crystal; functional; remark; result
melt-quenched amorphous Al72Zr18Fe10; ML-DFT-r2SCAN; "a learned potential made the glass; the modulus is about 15% above a fully relaxed glass's"; Young's modulus 115 GPa
InAlAs (56.25% In)/GaSb heterojunction, coherently strained to (110)-oriented InAs; ML-HSE06 with spin–orbit coupling; this method failed a lab check; valence band offset Ev(In0.5625Al0.4375As) − Ev(GaSb) -0.77 eV